Values estimated by a neural network for known or invented materials (not simulated directly):

Cr [Im-3m], dilute Zr solute / ML-DFT-r2SCAN / enthalpy of solution from the pure element 1.8 eV
TaPd6Zn [P4/mmm] / ML-DFT-r2SCAN / plasma frequency ω_p 3.6 eV
monoclinic BaV₅Hg₄Pd₃ [C2, #5] / ML-DFT (LDA) / G-modulus 30 GPa
P6/mmm LaZn5(10-10) on I-42d SiO2(001) / ML-r²SCAN+rVV10 (remark: this method failed a lab check) / ideal work of separation 2.4 J/m²
Li₂O(111) (Fm-3m) on Ni₂Si(100) (Pnma) / ML-r²SCAN+rVV10 (remark: this method failed a lab check) / ideal work of separation 1.6 J/m²
TiO2 [C2/m], Cr on Ti's site / ML-DD-RSH-CAM (remark: further charges may be stable) / trap level E_t − E_v (−/0) 2.3 eV
GaN with an a-P₀.₉Mg₀.₁O₂.₃₅ overlayer / ML-r²SCAN with hybrid band edges (remark: a learned potential made the glass; this method failed a lab check) / electron barrier from GaN into P₀.₉Mg₀.₁O₂.₃₅ 4.8 eV
triclinic NdFe₃Bi₂B₂O₁₂ [P-1, #2] / ML-r²SCAN+U / electron effective mass m* 18 mₑ
Pd6HfSe2 [C2] / ML-DFT-r2SCAN / intrinsic resistivity at 300 K 80 μΩ-cm
amorphous Cr54Si37Nb9 oxide / ML-DFT-r2SCAN (remark: a learned potential made the glass) / static relative permittivity 9
PbZr0.25Ti0.75O3/SrZrO3 on Ba0.5Pb0.5SnO3(001) / an ML model of a dielectric-dependent hybrid+SOC (remark: this method failed a lab check) / electron barrier from PbZr₀.₂₅Ti₀.₇₅O₃ into SrZrO₃ 2.1 eV
orthorhombic YV₆CrAgPd₃ [Cmm2, #35] / ML-DFT-r2SCAN / formation enthalpy -0.1 eV/atom
monoclinic TbCrO₄ [C2, #5] / ML-r²SCAN+U / G-modulus 54 GPa
C2/c LiTa3O8(110) on P42/mnm SnO2(100) / ML-r²SCAN+rVV10 with HSE06 band edges / hole barrier from LiTa₃O₈ into SnO₂ -0.2 eV
tetragonal LaSb₂ [P4/nmm, #129], (001) slab / ML-r²SCAN+rVV10 / work function φ 5.0 eV
Cs2AgBiCl6 [Fm-3m], (100) surface / ML-DFT-r2SCAN / E_surf 0.2 J/m²